Estimates, from a fitted model

# ML-estimated v_T [km/s]; ML-estimated temperature of fusion [K]
LuNi0.9Co0.1Sb 2.58 1700
Ag$_2$FeGeTe$_4$ (#31) 1.50 850
Nb$_3$GeC$_2$ 4.02 2500
Se$_8$H$_4$Cl$_3$N$_7$ 1.53 380
Ag$_2$Se$_{0.94}$S$_{0.06}$ (#19) 1.23 1100
Er$_{0.85}$Gd$_{0.15}$ 1.79 1600
Er$_3$NaS$_3$ICl$_3$ 1.93 1300
Eu0.06Ba0.94 (Im-3m) 1.28 940
F$_2$ 1.38 78
Mo$_{0.85}$Ti$_{0.15}$ 3.25 2400
CMo 5.1 2900
Na0.97Ca0.032Al0.968Mg0.03Si2O6 5.1 1700
BaSiCd 2.29 1200
Sn$_2$Ni$_2$TiZn 2.70 1200
LuNi$_{0.64}$Co$_{0.36}$Sb 2.47 1600
GeSb$_2$O$_5$ 2.38 1100